Task: estimate the ML-r2SCAN+rVV10 result for amorphous Sb37Ge11Se48Te4 (remark: a learned potential made the glass).
Answer: modulus of elasticity 20.8 GPa

Q: What does ML-r2SCAN+rVV10 give for a-SiAlBaBON (32.86 at.% Si, 1.46 at.% Al, 1.46 at.% Ba, 0.73 at.% B, 49.52 at.% O and 13.97 at.% N) (remark: a learned potential made the glass)?
A: The modulus of elasticity is 93 GPa.

Task: estimate the ML-r2SCAN+rVV10 result for a-Te-Si-Ag (36 at.% Si and 19 at.% Ag, balance Te) (remark: a learned potential made the glass).
Answer: modulus of elasticity 37.3 GPa

Task: estimate the ML-r2SCAN+rVV10 result for amorphous C35Mg65 at 2.266 g/cm³ (remark: a learned potential made the glass).
Answer: modulus of elasticity 80 GPa

Q: What does ML-r2SCAN give for a-B-Al-W (34 at.% Al and 13 at.% W, balance B) (remark: a learned potential made the glass; the modulus is about 15% above a fully relaxed glass's)?
A: The modulus of elasticity is 197 GPa.

Q: What does ML-r2SCAN+rVV10 give for amorphous hafnium aluminum silicon oxide (Al/(Hf+Al+Si) = 0.32, Si/(Hf+Al+Si) = 0.16) (remark: a learned potential made the glass)?
A: The modulus of elasticity is 136 GPa.

Q: What does ML-r2SCAN+rVV10 give for amorphous silicon boron aluminum oxide (Si0.76B0.13Al0.11O1.88) (remark: a learned potential made the glass)?
A: The modulus of elasticity is 62 GPa.

Q: What does ML-r2SCAN+rVV10 give for amorphous Al67P33 oxide (remark: a learned potential made the glass)?
A: The modulus of elasticity is 98 GPa.

Task: estimate the ML-r2SCAN+rVV10 result for amorphous zirconium magnesium oxide (Mg/(Zr+Mg) = 0.33) (remark: a learned potential made the glass).
Answer: modulus of elasticity 137 GPa

Task: estimate the ML-r2SCAN+rVV10 result for amorphous silicon lanthanum oxide (Si0.85La0.15O1.925) (remark: a learned potential made the glass).
Answer: modulus of elasticity 64 GPa

Q: What does ML-r2SCAN+rVV10 give for amorphous Sn45In35Zn11Ga9 oxide (remark: a learned potential made the glass)?
A: The modulus of elasticity is 117 GPa.

Q: What does ML-r2SCAN+rVV10 give for a-S-Pb-Se (35 at.% Pb and 16 at.% Se, balance S) (remark: a learned potential made the glass)?
A: The modulus of elasticity is 21.8 GPa.

Q: What does ML-r2SCAN give for a-C-Al-Fe-Zr (25 at.% Al, 20 at.% Fe and 10 at.% Zr, balance C) (remark: a learned potential made the glass; the modulus is about 15% above a fully relaxed glass's)?
A: The modulus of elasticity is 151 GPa.

Q: What does ML-r2SCAN+rVV10 give for a-SiZrON (35.7 at.% Si, 4.9 at.% Zr, 16 at.% O and 43.4 at.% N) (remark: a learned potential made the glass)?
A: The modulus of elasticity is 194 GPa.

Task: estimate the ML-r2SCAN+rVV10 result for amorphous phosphorus bismuth oxide (Bi/(P+Bi) = 0.27) (remark: a learned potential made the glass).
Answer: modulus of elasticity 50.7 GPa

Q: What does ML-r2SCAN+rVV10 give for amorphous Au48Al30Ti22 oxide (remark: a learned potential made the glass)?
A: The modulus of elasticity is 83 GPa.

Q: What does ML-r2SCAN+rVV10 give for a-SiBaLaON (29.6 at.% Si, 5.9 at.% Ba, 3.9 at.% La, 39.3 at.% O and 21.2 at.% N) (remark: a learned potential made the glass)?
A: The modulus of elasticity is 93 GPa.

Task: estimate the ML-r2SCAN+rVV10 result for amorphous As27Ge21S36Se16 (remark: a learned potential made the glass).
Answer: modulus of elasticity 19.3 GPa

Q: What does ML-r2SCAN+rVV10 give for amorphous In39Si23Zn21Mg17 oxide (remark: a learned potential made the glass)?
A: The modulus of elasticity is 99 GPa.

Task: estimate the ML-r2SCAN result for Fe-W-Si metallic glass (33 at.% W and 7 at.% Si, balance Fe) (remark: a learned potential made the glass; the modulus is about 15% above a fully relaxed glass's).
Answer: modulus of elasticity 178 GPa

Q: What does ML-r2SCAN give for a-Si-B-Ti-Ta (21 at.% B, 6 at.% Ti and 5 at.% Ta, balance Si) (remark: a learned potential made the glass; the modulus is about 15% above a fully relaxed glass's)?
A: The modulus of elasticity is 114 GPa.

Q: What does ML-r2SCAN+rVV10 give for amorphous germanium aluminum lanthanum oxide (Ge0.83Al0.1La0.07O1.915) (remark: a learned potential made the glass)?
A: The modulus of elasticity is 55 GPa.

Q: What does ML-r2SCAN+rVV10 give for a-Se-Zr-Te (33 at.% Zr and 30 at.% Te, balance Se) (remark: a learned potential made the glass)?
A: The modulus of elasticity is 36.0 GPa.

Task: estimate the ML-r2SCAN+rVV10 result for amorphous Y66Zr25Mg9 oxide (remark: a learned potential made the glass).
Answer: modulus of elasticity 121 GPa

Task: estimate the ML-r2SCAN result for Co-B-P metallic glass (24 at.% B and 10 at.% P, balance Co) (remark: a learned potential made the glass; the modulus is about 15% above a fully relaxed glass's).
Answer: modulus of elasticity 193 GPa

Q: What does ML-r2SCAN+rVV10 give for a-SiBaTiON (21.7 at.% Si, 14.9 at.% Ba, 3.6 at.% Ti, 48.5 at.% O and 11.4 at.% N) (remark: a learned potential made the glass)?
A: The modulus of elasticity is 65 GPa.

Q: What does ML-r2SCAN+rVV10 give for a-SiAlLaON (21.6 at.% Si, 12.4 at.% Al, 4.6 at.% La, 46.6 at.% O and 14.7 at.% N) (remark: a learned potential made the glass)?
A: The modulus of elasticity is 118 GPa.

Task: estimate the ML-r2SCAN result for amorphous Co75P17W8 (remark: a learned potential made the glass; the modulus is about 15% above a fully relaxed glass's).
Answer: modulus of elasticity 173 GPa

Q: What does ML-r2SCAN+rVV10 give for amorphous Si65Ge19Ba10Al6 oxynitride with 55% N (remark: a learned potential made the glass)?
A: The modulus of elasticity is 126 GPa.

Task: estimate the ML-r2SCAN result for a-Cu-P-N-Nb (17 at.% P, 14 at.% N and 8 at.% Nb, balance Cu) (remark: a learned potential made the glass; the modulus is about 15% above a fully relaxed glass's).
Answer: modulus of elasticity 91 GPa

Q: What does ML-r2SCAN+rVV10 give for amorphous hafnium lanthanum phosphorus titanium oxide (La/(Hf+La+P+Ti) = 0.28, P/(Hf+La+P+Ti) = 0.22, Ti/(Hf+La+P+Ti) = 0.07) (remark: a learned potential made the glass)?
A: The modulus of elasticity is 91 GPa.

Q: What does ML-r2SCAN give for Co-Ir-Mo metallic glass (19 at.% Ir and 7 at.% Mo, balance Co) (remark: a learned potential made the glass; the modulus is about 15% above a fully relaxed glass's)?
A: The modulus of elasticity is 164 GPa.